| crystal | functional | remark | result |
|---|---|---|---|
| InₓGa₁₋ₓSb (x = 0.0625)/In₀.₃₇₅Al₀.₁₈₇₅Ga₀.₄₃₇₅Sb heterojunction on In₀.₂₅Al₀.₇₅Sb(001) | ML-HSE06 with spin–orbit coupling | this method failed a lab check | band offset VBM(In₀.₀₆₂₅Ga₀.₉₃₇₅Sb) − VBM(In₀.₃₇₅Al₀.₁₈₇₅Ga₀.₄₃₇₅Sb) 0.1 eV |
| AlAs₁₋ₓSbₓ (x = 0.375)/InₓAl₁₋ₓAs (x = 0.75) heterojunction on GaSb(001) | ML-HSE06 with spin–orbit coupling | this method failed a lab check | band offset VBM(AlAs₀.₆₂₅Sb₀.₃₇₅) − VBM(In₀.₇₅Al₀.₂₅As) 0.1 eV |